Estimates for ideal, clean interfaces

When cubic TaC (100) deposited on pyrochlore Bi2Ir2O7 (100) is calculated with surrogate r2SCAN+rVV10, the work of interfacial separation is 2.11 J/m2.
We ran surrogate r2SCAN+rVV10 on Fm-3m PbS(100) on I4/mcm KInTe2(110) and found that its work of interfacial separation is 0.44 J/m2.
We ran surrogate r2SCAN+rVV10 on hexagonal MnBi (10-10) deposited on stannite Cu2CdGeTe4 (001) (remark: this method failed a lab check: work of separation) and found that its work of interfacial separation is 0.73 J/m2.
We ran surrogate r2SCAN+rVV10 on cubic LaCd (110) deposited on antifluorite Na2O (110) (remark: this method failed a lab check: work of separation) and found that its work of interfacial separation is 1.88 J/m2.